Approximate values from a learned model for materials that may not exist:

We ran ML-r²SCAN+rVV10 on Al2GaPt6Se9 [P-3m1, #164] and found that its formation energy E_f calculated with spin–orbit coupling (SOC) is -0.5 eV per atom.
When Ga3Ir2Rh2Au2 [P1, #1] is calculated with ML-r²SCAN, the optical dielectric constant (real part, 633 nm) is -2.